Surrogate-model predictions

formula & theory & remark & W$_{sep}$ [J m⁻²] \\
\hline
Pm-3m VTc(110) on P21/c MoO2(100) & ML-predicted r2SCAN+rVV10 & - & 2.8 \\
P-6m2 TaN(11-20) on Pm-3n V3Sn(100) & ML-predicted r2SCAN+rVV10 & - & 4.7 \\
BaSrTi$_2$O$_6$(100) [perovskite (110)] on an AlAs(110) substrate & ML-predicted r2SCAN+rVV10 & - & 1.6 \\
ZrSiSe(001) on a Rb$_3$AuO(100) substrate & ML-predicted r2SCAN+rVV10 & this method failed a lab check: work of separation & 0.5 \\
Fe$_3$Al(110) on an YN(100) substrate & ML-predicted r2SCAN+rVV10 & this method failed a lab check: work of separation & 1.9 \\
NiGe(011) on a Nb$_5$Si$_3$(100) substrate & ML-predicted r2SCAN+rVV10 & - & 3.4 \\
YCrO$_3$(001) on an YScO$_3$(001) substrate & ML-predicted r2SCAN+rVV10 & - & 3.7 \\
Ti$_3$B$_4$(001) on a CsGeI$_3$(11-20) substrate & ML-predicted r2SCAN+rVV10 & this method failed a lab check: work of separation & 1.5 \\
P-6m2 NbN(10-10) on I4/mmm SrGa4(101) & ML-predicted r2SCAN+rVV10 & - & 1.3 \\
Pm-3m PrB6(111) on P-3m1 Ti2O(0001) & ML-predicted r2SCAN+rVV10 & - & 3.9 \\
Al(110) on a Co$_2$FeSi(111) substrate & ML-predicted r2SCAN+rVV10 & - & 4.2 \\
W(110)–zircon-type YPO$_4$(100) interface & ML-predicted r2SCAN+rVV10 & this method failed a lab check: a work of adhesion's change between two substrates & 1 \\
ZrPtGe(100) on a CoB(210) substrate & ML-predicted r2SCAN+rVV10 & - & 4.2 \\
rhombohedral LaAlO$_3$(10-14) on a TlF(100) substrate & ML-predicted r2SCAN+rVV10 & - & 0.5 \\
Zr$_5$Te$_4$(110) on a CuAl(10-1) substrate & ML-predicted r2SCAN+rVV10 & - & 1.3 \\
Ru$_5$Si$_3$(100) on a PdSi(101) substrate & ML-predicted r2SCAN+rVV10 & - & 3.7 \\
BiTi$_8$O$_7$(010) on a Ni$_3$Se$_2$(10-11) substrate & ML-predicted r2SCAN+rVV10 & - & 1.1 \\
P63mc BeO(0001)A on R-3m KLaTe2(0001) & ML-predicted r2SCAN+rVV10 & - & 0.5 \\
Im-3m Cs(100) on I41/amd HfSiO4(110) & ML-predicted r2SCAN+rVV10 & this method failed a lab check: work of separation & 0.6 \\
I4/mcm W5Si3(100) on Im-3m V(110) & ML-predicted r2SCAN+rVV10 & - & 3.9 \\
Fm-3m PaAs(100) on Pnma NdBO3(011) & ML-predicted r2SCAN+rVV10 & this method failed a lab check: work of separation & 1.1 \\
Ti$_5$Si$_4$(101) on a LaSn$_3$(110) substrate & ML-predicted r2SCAN+rVV10 & - & 2.3 \\
Fm-3m Ca(111) on Pm-3m LaSn3(100) & ML-predicted r2SCAN+rVV10 & - & 1.9 \\
Ir$_4$Si$_5$(001) on a Co$_2$FeGa(111) substrate & ML-predicted r2SCAN+rVV10 & - & 4.6 \\
CoGe(100) on a V$_2$C(110) substrate & ML-predicted r2SCAN+rVV10 & - & 5.2 \\
Co$_2$B(110) on a Sc$_2$O$_2$S(0001) substrate & ML-predicted r2SCAN+rVV10 & this method failed a lab check: work of separation & 1.7 \\
Pd$_2$B(010) on a Cu$_3$AsS$_4$(010) substrate & ML-predicted r2SCAN+rVV10 & this method failed a lab check: work of separation & 1.4 \\
Zn(0001) on a CoSi$_2$(110) substrate & ML-predicted r2SCAN+rVV10 & - & 2.1 \\
YbIn(110) on a Nb$_3$B$_4$(001) substrate & ML-predicted r2SCAN+rVV10 & - & 3.2 \\
BaS(100) on a Rb$_2$S(110) substrate & ML-predicted r2SCAN+rVV10 & - & 0.4 \\
Ga(010)–M′-fergusonite-type YTaO$_4$(−111) interface & ML-predicted r2SCAN+rVV10 & this method failed a lab check: a work of adhesion's change between two substrates & 0.6 \\
Pm-3m NiAl(110) on R3m InSe(0001) & ML-predicted r2SCAN+rVV10 & this method failed a lab check: work of separation & 0.3 \\